Learned estimates of DFT results for known or invented materials

Calculations on RbZr4Cd2Ag8 [Cmcm] with ML-r²SCAN yield a Debye-averaged speed of sound of 1.94 km/s. Calculations on monoclinic AgPt$_2$ [No. 15] with ML-r²SCAN yield a K/G of 3.37.